Source of all values: a machine-learned model estimating the named method's output, not calculations or measurements. Some random noise has been added.

For cadmium replacing germanium complexed with indium replacing germanium in zinc blende Si0.5Ge0.5 (F-43m, ordered arrangement of the alloy atoms), estimated HSE gives the association energy (energy released on pairing) for neutral pair from neutral constituents as 0.5 eV.
With the estimated HSE functional, the interstitial trapping energy (energy before capture minus energy after, neutral charge states throughout) for a vacancy decorated with two N on adjacent substitutional sites in diamond-cubic Ge after capturing an extra Ni atom between lattice sites works out to about 2.38 eV.
System: a dopant-vacancy complex of composition Mg3V in diamond-cubic Ge (Fd-3m) with S at an interstitial site attached (remark: all defects neutral); functional: estimated HSE; incremental interstitial binding energy: about 4.7 eV.
For a system consisting of Cu(Si)–O(i) in Si-I, the estimated HSE association energy for neutral pair from neutral constituents (energy cost of separating the pair) is 0.9 eV.
Here the total binding energy (neutral cluster relative to all its separate neutral parts, positive if bound) for a complex of one vacancy and two Mg and two Sb on adjoining lattice sites in Si is given by estimated HSE as 6.9 eV.
With the estimated HSE functional, the binding energy Eb (isolated defects minus complex) for neutral defects for a complex of a substitutional boron impurity and zinc in an interstitial position (B_Si–Zn_i) in diamond cubic Si (Fd-3m) works out to about 1.3 eV.
For reference, the estimated HSE complex binding energy (neutral defects, positive means attraction) for a complex of interstitial Cr and a La dopant on a Ge site in zinc-blende Si0.5Ge0.5 (alloy in an ordered configuration) is 2.12 eV.
With the estimated HSE functional, the stepwise interstitial binding energy for the Nb interstitial attached to a cluster of four Bi substituted next to a vacancy in Ge (remark: all defects neutral) works out to 1.0 eV.
In the estimated HSE description of H on a lattice site complexed with vanadium on a lattice site in diamond-cubic Ge, the E<sub>b</sub> (neutral pair from neutral constituents, energy cost of separating the pair) is 1.5 eV.
The entry for an interstitial Zr atom trapped by a vacancy whose nearest neighbours include two In in diamond cubic Si records the estimated HSE trapping energy (energy released when the neutral cluster binds one more neutral interstitial) as 1.7 eV.
With exchange and correlation described by estimated HSE, the total complex binding energy (summed formation energies of the neutral constituents minus that of the neutral cluster) for the vacancy-centred SBi2V cluster in diamond cubic Si is 6.3 eV.
Applied to F incorporated on the Si sublattice paired with Cr incorporated on the Ge sublattice in zincblende Si0.5Ge0.5 (an ordered alloy), estimated HSE gives the binding energy of the complex for neutral pair from neutral constituents (positive = bound) as 2.06 eV.
[estimated HSE] The binding energy E<sub>b</sub> for neutral pair from neutral constituents (positive if bound) for a complex of interstitial scandium and magnesium replacing germanium (Sc<sub>i</sub>–Mg<sub>Ge</sub>) in zinc-blende SiGe (long-range-ordered alloy) is 2.57 eV.
The estimated HSE value of the binding energy (positive = bound) for neutral pair from neutral constituents for the Na-Br pair (NaSi–BrSi) in diamond cubic Si is 3.82 eV.
System: Be on Si's site next to Ta on Si's site in zinc-blende SiGe (F-43m, an ordered alloy); functional: estimated HSE; binding energy (positive if they attract) (between neutral defects): 1.5 eV.
The entry for the complex formed when one Ru atom in an interstitial position joins the vacancy-dopant cluster Zn4V in diamond cubic Si (Fd-3m) records the estimated HSE capture energy (drop in energy on adding one neutral interstitial to the neutral cluster) as about 2.7 eV.
